Machine-learning estimates, not calculations

Crystal, Theory, Remark, Result
VNi3 (112) deposited on YOF (0001), estimated r2SCAN+rVV10, this method failed a lab check: work of separation, ideal work of separation (W_sep) 0.74 J/m2
Nb5Te4 (110) deposited on TiRe (110), estimated r2SCAN+rVV10, -, ideal work of separation (W_sep) 2.62 J/m2
Fe (110) bonded to HfSi (210), estimated r2SCAN+rVV10, "this method has passed no lab check, and failed one on pairs that react", separation work 3.88 J/m2
Fe2B (001) deposited on CuSe2 (010), estimated r2SCAN+rVV10, -, ideal work of separation (W_sep) 2.58 J/m2
Fm-3m Ir(111) on F-43m LiZnN(100), estimated r2SCAN+rVV10, this method failed a lab check: work of separation, ideal work of separation (W_sep) 2.18 J/m2
BaMoO4 (001) deposited on rhombohedral Al2O3 (0001), estimated r2SCAN+rVV10, -, ideal work of separation (W_sep) 1.19 J/m2
Os(0001) on Ta2O5(111) (B-type pentoxide structure), estimated r2SCAN+rVV10, this method failed a lab check: a work of adhesion's change between two substrates, separation work 1.53 J/m2
Pm (0001) deposited on TaGe2 (0001), estimated r2SCAN+rVV10, -, ideal work of separation (W_sep) 2.95 J/m2
Cmcm Fe3Al2Si4(010) on Fm-3m KI(110), estimated r2SCAN+rVV10, this method failed a lab check: work of separation, ideal work of separation (W_sep) 0.47 J/m2
Ti8C5 (01-15) deposited on Ti2GaN (0001), estimated r2SCAN+rVV10, -, ideal work of separation (W_sep) 3.92 J/m2
P6/mmm CoSn(0001) on Fm-3m La(110), estimated r2SCAN+rVV10, -, ideal work of separation (W_sep) 3.21 J/m2
MnAl (201) deposited on B6O (01-12), estimated r2SCAN+rVV10, this method failed a lab check: work of separation, ideal work of separation (W_sep) 2.92 J/m2
W2C (010) deposited on Ta2Si (101), estimated r2SCAN+rVV10, -, ideal work of separation (W_sep) 5.2 J/m2
PdCoO2 (0001) deposited on MgPd (111), estimated r2SCAN+rVV10, -, ideal work of separation (W_sep) 3.74 J/m2
Ca (111) deposited on PtAl (110), estimated r2SCAN+rVV10, -, ideal work of separation (W_sep) 2.77 J/m2
ZrTe3 (001) deposited on Sc2C (0001), estimated r2SCAN+rVV10, -, ideal work of separation (W_sep) 2.24 J/m2
CuZn(110) on LaOCl(001) (matlockite structure), estimated r2SCAN+rVV10, this method failed a lab check: a work of adhesion's change between two substrates, separation work 0.4 J/m2
TaNi2 (110) deposited on NbIr3 (100), estimated r2SCAN+rVV10, -, ideal work of separation (W_sep) 5.48 J/m2
Sc(0001) on N-ended TaN(10−12) (tungsten carbide structure), estimated r2SCAN+rVV10, "this method has passed no lab check, and failed one on pairs that react", separation work 4.18 J/m2
Ta3Al2C (110) deposited on Nb3Se4 (10-10), estimated r2SCAN+rVV10, -, ideal work of separation (W_sep) 2.34 J/m2
Pt2B (0001) deposited on Co2MnSi (211), estimated r2SCAN+rVV10, -, ideal work of separation (W_sep) 3.77 J/m2
MgSe (100) deposited on CaZnF4 (001), estimated r2SCAN+rVV10, -, ideal work of separation (W_sep) 1.17 J/m2
Rb2CaH4 (001) deposited on BaS (100), estimated r2SCAN+rVV10, -, ideal work of separation (W_sep) 0.55 J/m2
P4/mbm Nb3Si2(100) on Fm-3m Cu(110), estimated r2SCAN+rVV10, -, ideal work of separation (W_sep) 3.77 J/m2